monoclinic Hg9Zn5Mg6Se20 in P2_1/c, No. 14 by ML-HSEsol -> static dielectric constant 13.2
LaSn3/AlGaN2 (000-1) by ML-r2SCAN with HSE06 band edges (remark: this method failed a lab check) -> barrier height Φ_Bn 2.31 eV
YInO3–SrSnO3 heterointerface, (001) orientation, at the in-plane lattice constant of KTaO3 by an ML model of a dielectric-dependent hybrid + spin-orbit coupling (remark: this method failed a lab check) -> conduction band step from YInO3 to SrSnO3 -1.20 eV
PbSeSO8 in P-1 by ML-r2SCAN+rVV10 -> effective mass (holes) 5.8 m0
ScHf3O6 in Cmm2 by ML-r2SCAN -> estimated band-gap energy 0.00 eV
P-4m2 CdZnTe2(100) [zincblende (110)] on P-3m1 SiTe2(10-10) by ML-r2SCAN+rVV10 (remark: this method failed a lab check) -> work of separation per unit area 0.29 J/m²
amorphous SiO2/HfO2 interface modified by an oxide layer of 75 at.% Mo and 25 at.% Ba on a cation basis by ML-r2SCAN (remark: a learned potential made the glass; this method failed a lab check; the HfO2 is largely crystalline) -> ΔV_th -0.675 V
amorphous P92Hf8 oxide by ML-r2SCAN+rVV10 (remark: a learned potential made the glass) -> mass density 2.86 g/cm^3